| formula | theory | remark | work of separation W_sep [J/m^2] |
|---|---|---|---|
| CuAu(101)–Ti-ended calcium titanate (010) interface | ML-r2SCAN+rVV10 | this method failed a lab check | 0.99 |
| nickel monoaluminide (110)–titanium monosilicide (001) interface | ML-r2SCAN+rVV10 | this method failed a lab check | 2.82 |
| ruthenium(0001)–V-ended trivanadium silicide (111) interface | ML-r2SCAN+rVV10 | this method failed a lab check | 4.93 |
| cerium(001)–TaN-ended ε-TaN-structured tantalum nitride (0001) interface | ML-r2SCAN+rVV10 | this method failed a lab check | 3.98 |
| barium(110)–sodium tantalate (001) interface | ML-r2SCAN+rVV10 | this method failed a lab check | 1.38 |
| thallium(0001)–Ti-ended Ti2SC(0001) interface | ML-r2SCAN+rVV10 | this method failed a lab check | 2.44 |
| lanthanum(111)–lithium fluoride (110) interface | ML-r2SCAN+rVV10 | this method failed a lab check | 0.64 |
| ruthenium(0001)–tungsten monoboride (112) interface | ML-r2SCAN+rVV10 | this method failed a lab check | 4.99 |
| vanadium(110)–zirconium carbide (001) interface | ML-r2SCAN+rVV10 | this method failed a lab check | 3.59 |
| iridium(111)–cobalt disilicide (110) interface | ML-r2SCAN+rVV10 | this method failed a lab check | 4.69 |
| chromium(110)–ruthenium dioxide (110) interface | ML-r2SCAN+rVV10 | this method failed a lab check | 3.93 |
| silver(111)–TiO2-ended strontium titanate (001) interface | ML-r2SCAN+rVV10 | this method failed a lab check | 0.84 |
| titanium aluminide (101)–Pd-ended PdCoO2(0001) interface | ML-r2SCAN+rVV10 | this method failed a lab check | 5.83 |
| lanthanum(111)–hafnium monosilicide (111) interface | ML-r2SCAN+rVV10 | this method failed a lab check | 2.59 |
| strontium(001)–lithium oxide (111) interface | ML-r2SCAN+rVV10 | this method failed a lab check | 0.25 |
| gallium(010)–yttrium oxyfluoride (0001) interface | ML-r2SCAN+rVV10 | this method failed a lab check | 0.29 |
| Rh(111) on SiC(11−20) (4H structure) | ML-r2SCAN+rVV10 | this method failed a lab check | 3.68 |
| chromium(110)–Sr-ended strontium hafnate (101) interface | ML-r2SCAN+rVV10 | this method failed a lab check | 1.30 |
| Cu3Au(111)–Ti-ended titanium tin carbide (0001) interface | ML-r2SCAN+rVV10 | this method failed a lab check | 4.12 |
| zinc(0001)–niobium nitride (110) interface | ML-r2SCAN+rVV10 | this method failed a lab check | 2.22 |
| platinum(111)–lead fluoride (110) interface | ML-r2SCAN+rVV10 | this method failed a lab check | 0.67 |
| calcium(111)–nickel germanide (111) interface | ML-r2SCAN+rVV10 | this method failed a lab check | 2.34 |
| palladium(001)–rhodium silicide (110) interface | ML-r2SCAN+rVV10 | this method failed a lab check | 3.86 |
| Ir(111) on Ti-ended Ti2SC(0001) (211 MAX structure) | ML-r2SCAN+rVV10 | this method failed a lab check | 6.02 |